ML-r2SCAN+rVV10 with HSE06 band edges gives the scheelite-structured CaMoO4 (112)–TiN (001) interface an n-SBH of 0.34 eV.
ML-r2SCAN+rVV10 with HSE06 band edges predicts that the fluorite-structured CdF2 (110)–Li (110) interface has an n-SBH of -0.15 eV.
ML-r2SCAN+rVV10 with HSE06 band edges predicts that the γ-LiAlO2-structured LiAlO2 (100)–Be (0001) interface has an n-SBH of 3.29 eV.
ML-r2SCAN+rVV10 with HSE06 band edges predicts that the rock salt-structured SrO (001)–Bi (0001) interface has an n-SBH of 3.16 eV.
ML-r2SCAN+rVV10 with HSE06 band edges predicts that the orthorhombic perovskite-structured CaZrO3 (001)–Pd (001) interface has an n-SBH of 2.51 eV.
ML-r2SCAN+rVV10 with HSE06 band edges predicts that the K2NiF4-structured Sr2TiO4 (001)–V (110) interface has an n-SBH of -0.32 eV.
ML-r2SCAN+rVV10 with HSE06 band edges gives Al(111) on MoO3(100) (molybdite structure) an n-SBH of 0.34 eV.
ML-r2SCAN+rVV10 with HSE06 band edges predicts that the orthorhombic perovskite-structured LaGaO3 (100)–Ni (111) interface has an n-SBH of 2.10 eV.